Estimated by a model fitted to DFT

ML-HSE06 gives lithium on the hafnium site paired with an extra, interstitial cobalt atom in ferroelectric orthorhombic HfO2 (remark: shallow levels aren't counted) a position of the 0/-1 level above the VBM of 2.55 eV.